Learned estimates of DFT results for real and hypothetical materials

CaCd4Si2As12P4 (space group Pna21), at 300 K by ML-r2SCAN → lattice thermal diffusivity 1.19 mm²/s
CuGaO4Sc (space group #160) by ML-r2SCAN+U → net moment 0.001 μB per atom
Sr2ZnGaSb (space group P4mm) by ML-r2SCAN → interband ε2 (0.5 eV) 8.7
double perovskite LaMgNaO6W (space group #12) by ML-r2SCAN shifted to the HSE06 gap → refractive index at 589 nm 2.11
Ti4As3 (space group C2/m) by ML-r2SCAN → elastic constant (C12) 90 GPa
CoCrFeO6 (space group #102) by ML-r2SCAN+U and HSE06 → birefringence 0.175
DyRhGa (space group Pnma) by ML-r2SCAN → Young's modulus 85 GPa
IrMn3Y3 (space group #12) by ML-r2SCAN → Poisson ratio 0.282
Li2HfAl (space group F-43m) by ML-r2SCAN → volume 16.3 Å³ per atom
CuMoO4 (space group #129) by ML-r2SCAN → distance to the next conduction band 0.05 eV
INpO6 (space group #148) by ML-r2SCAN shifted to the HSE06 gap → refractive index at 589 nm (across c) 2.24
BaPd3Al2 (space group P3m1) by ML-r2SCAN → wavelength (dip in reflectance) 423 nm